* cubic Ta3RhAl2S in Fd-3m, no. 227: ML-r²SCAN transverse sound speed 3.17 km/s
* SrLaAuTeSe2 in Cmcm, Ca on Au's site, in the growth that favours it most: ML-r2SCAN+rVV10 with HSE06 band edges (remark: further charges may be stable) formation energy with Fermi level at valence band top (charge 0) 3.13 eV